{"formula": "Rb4CdAs2", "sg": "R-3m", "xc": "ML-r2SCAN and r2SCAN+rVV10", "total (electronic + ionic) dielectric constant": 8.0}
{"formula": "TiGe2O6", "sg": "C2/c", "case": "Al_Ti center", "xc": "ML-DD-RSH-CAM", "remark": "further charges may be stable", "(0/+) donor level above the valence band [eV]": 2.13}
{"formula": "La2Cr2C2N", "sg": "C2/m", "xc": "ML-DFT-r2SCAN", "unscreened plasma frequency [eV]": 2.37}
{"formula": "SrAg2GeS4", "sg": "I222", "xc": "ML-DD-RSH-CAM with spin-orbit coupling", "estimated Eg [eV]": 1.82}
{"formula": "C12H32Er2O22", "sg": "Cc", "xc": "ML-r2SCAN+rVV10", "electron effective mass m* [m₀]": 11.3}
{"formula": "Au(111)/BaSrTi2O6(110) [perovskite (100)]", "xc": "ML-r2SCAN+rVV10 with HSE06 band edges", "remark": "this method failed a lab check", "electron Schottky barrier [eV]": 0.52}
{"formula": "K3La5Tl2Ge5Se20", "sg": "P2_1", "xc": "ML-r2SCAN+rVV10", "electron effective mass m* [m₀]": 1.31}
{"formula": "Ba6CuAgN", "sg": "P4/mmm", "xc": "ML-DFT-r2SCAN", "mean linear CTE at 300 K [×10⁻⁶ K⁻¹]": 17.1}